Estimated by a model fitted to DFT

crystal & functional & work of separation (WoS) [J/m^2] \\
\hline
Dy (0001) [P6$_3$/mmc] covered by Ir$_3$Si$_4$ (100) [Pnma] & ML-r²SCAN+rVV10 & 3.74 \\
P42/mnm CrO2(110) on Pbcn W2C(010) & ML-r²SCAN+rVV10 & 3.03 \\